| compound | symmetry | system | method | remark | result |
|---|---|---|---|---|---|
| Hg3BiAlO6 | R3m, No. 160 | - | ML-r²SCAN | - | static dielectric constant 14 |
| Au2As3O | C2/c, No. 15 | - | ML-r2SCAN+rVV10 | - | formation energy -0.2 eV per atom |
| amorphous Mg–As–Se (43 at.% Mg, 3 at.% As and 54 at.% Se) | - | - | ML-r2SCAN+rVV10 | a learned potential made the glass | Young's modulus 43 GPa |
| K on AlGaN2(000-1) | - | - | ML-r²SCAN | - | interface energy 1.9 J/m² |
| Ba0.5Ca0.5ZrO3/Ba0.5Sr0.5HfO3 interface, (001) orientation, at the in-plane lattice constant of SrHf0.75Ti0.25O3 | - | - | an ML model of a dielectric-dependent hybrid + SOC | this method failed a lab check | electron barrier from the first layer into the second 0.5 eV |
| ZrSi2(010) contact on MgCN2(11-20) | - | - | ML-r2SCAN+rVV10 with HSE06 band edges | this method failed a lab check | electron barrier 1.4 eV |
| Cu4(SO4)Te | P213, No. 198 | 300 K | ML-r2SCAN+U | - | isotopically pure lattice thermal conductivity 0.7 W/(m K) |
| CaLaPt10 | Pmmm, No. 47 | (011) surface | ML-r²SCAN | - | work function 4.3 eV |
| Ti3Ag2Ge3 | P1, No. 1 | (110) surface | ML-r²SCAN | - | work function 4.4 eV |
| Fe2CuSi2 | P-3m1 | (11-20) surface | an ML model of the study of adsorption in HSE06 (starting from r2SCAN's structures) | - | adsorption energy of H by HSE06 -0.4 eV |
| amorphous Zn49W35Sn16 oxide | - | - | ML-r2SCAN+rVV10 | a learned potential made the glass | formation energy -1.9 eV/atom |
| amorphous Si41Sr35Ta24 oxynitride with 11% N | - | - | ML-HSE06 | a learned potential made the glass | estimated gap with tail states 4.4 eV |